# Learned estimates of DFT results for possibly hypothetical materials

With ML-r2SCAN+rVV10, we obtain for a cubic Pt(100)/cubic PdGa(100) junction a contact potential difference V_CPD of 1.29 eV. With ML-r2SCAN+rVV10, we obtain for P-421c Pd4S(001) on Pm-3m YZn(110) a contact potential difference V_CPD of 1.06 eV. With ML-r2SCAN+rVV10, we obtain for a rhombohedral B₁₃C₂(01-12)/trigonal Ti₆O(0001) junction a contact potential difference V_CPD of 0.47 eV. With ML-r2SCAN+rVV10, we obtain for a hexagonal V₂AlC(0001)/orthorhombic Nb₃B₄(001) junction a contact potential difference V_CPD of 0.78 eV. With ML-r2SCAN+rVV10, we obtain for an orthorhombic TiGe₂(010)/orthorhombic CuTe(001) junction, fit 2 a contact potential difference V_CPD of 0.00 eV. Calculations on Pmmn Cu3Al(001) on Fd-3m ZrMo2(100) with ML-r2SCAN+rVV10 yield a contact potential difference V_CPD of 1.01 eV. With ML-r2SCAN+rVV10, we obtain for Cmcm TaB(010) on I4/mmm Gd2BiO2(001) a contact potential difference V_CPD of 0.05 eV. With ML-r2SCAN+rVV10, we obtain for a cubic ZrRh₃(110)/tetragonal Zr₂Si(101) junction a contact potential difference V_CPD of 1.13 eV. With ML-r2SCAN+rVV10, we obtain for a cubic NdSe(100)/cubic HfRu(111) junction a contact potential difference V_CPD of -1.61 eV. Calculations on a cubic Li(111)/tetragonal RuO₂(100) junction, fit 4 with ML-r2SCAN+rVV10 yield a contact potential difference V_CPD of -2.81 eV. With ML-r2SCAN+rVV10, we obtain for a monoclinic Cu₆Sn₅(001)/trigonal Ta₂N(11-2-1) junction a contact potential difference V_CPD of 0.25 eV. Calculations on a monoclinic MoO₂(10-1)/rhombohedral Sb(0001) junction with ML-r2SCAN+rVV10 yield a contact potential difference V_CPD of 0.86 eV. With ML-r2SCAN+rVV10, we obtain for Pm-3m Cu3Au(111) on Fm-3m LaSe(100) a contact potential difference V_CPD of 2.65 eV. With ML-r2SCAN+rVV10, we obtain for a hexagonal Ti₅Si₃(10-10)/hexagonal Cd(0001) junction a contact potential difference V_CPD of -0.19 eV. Calculations on P63/mmc Hf(0001) on P4/mmm TiAlN2(001) [rock salt (100)] with ML-r2SCAN+rVV10 yield a contact potential difference V_CPD of 2.93 eV. With ML-r2SCAN+rVV10, we obtain for I4/mcm Ni2B(101) on Cmcm YSi(010) a contact potential difference V_CPD of 2.48 eV. Calculations on a hexagonal Ho(0001)/cubic ZrRu(110) junction with ML-r2SCAN+rVV10 yield a contact potential difference V_CPD of -0.90 eV. Calculations on Pm-3m PrMg(100) on Pm-3m NdCd(110) with ML-r2SCAN+rVV10 yield a contact potential difference V_CPD of -0.81 eV. With ML-r2SCAN+rVV10, we obtain for a rhombohedral PtCoO₂(01-12)/cubic ScB₁₂(110) junction a contact potential difference V_CPD of 0.20 eV. With ML-r2SCAN+rVV10, we obtain for a cubic AuZn(111)/cubic Cu(100) junction a contact potential difference V_CPD of 0.02 eV. Calculations on an orthorhombic AuSn₄(010)/hexagonal NbB₂(10-11) junction with ML-r2SCAN+rVV10 yield a contact potential difference V_CPD of -0.12 eV. Calculations on a cubic V(100)/cubic PtIn₂(110) junction with ML-r2SCAN+rVV10 yield a contact potential difference V_CPD of -0.63 eV. Calculations on a tetragonal TaNi₂(110)/hexagonal Ti₅Si₃(10-10) junction with ML-r2SCAN+rVV10 yield a contact potential difference V_CPD of 0.96 eV. Calculations on an orthorhombic Zr₃AlN(010)/cubic FeCo(110) junction, fit 2 with ML-r2SCAN+rVV10 yield a contact potential difference V_CPD of -0.86 eV. Calculations on I41/amd Mo2N(001) on Fm-3m Cu(111) with ML-r2SCAN+rVV10 yield a contact potential difference V_CPD of -1.20 eV. With ML-r2SCAN+rVV10, we obtain for Pm-3m SrMg(100) on P63/mmc Mg(10-10) a contact potential difference V_CPD of -0.23 eV. Calculations on R-3m Pt3Te4(0001) on Pnma PtSi(101), fit 2 with ML-r2SCAN+rVV10 yield a contact potential difference V_CPD of -0.37 eV. With ML-r2SCAN+rVV10, we obtain for an orthorhombic NiB(010)/hexagonal Ti₂GaN(0001) junction a contact potential difference V_CPD of 0.31 eV. Calculations on a cubic Li(111)/cubic ZrMo₂(111) junction with ML-r2SCAN+rVV10 yield a contact potential difference V_CPD of -1.80 eV. With ML-r2SCAN+rVV10, we obtain for Im-3m Na(100) on Fm-3m InTe(111) a contact potential difference V_CPD of -1.75 eV. With ML-r2SCAN+rVV10, we obtain for a cubic Mo(110)/cubic Rh(111) junction a contact potential difference V_CPD of -0.48 eV. Calculations on a cubic NdSb(100)/cubic Ir(100) junction with ML-r2SCAN+rVV10 yield a contact potential difference V_CPD of -1.74 eV.